Estimated by a model fitted to DFT

m-HfO2, complex of S at an O site and a Cr atom at an interstitial site by ML-estimated HSE06 (remark: shallow levels aren't counted) -> +5/+3 charge-state transition energy above the VBM 1.4 eV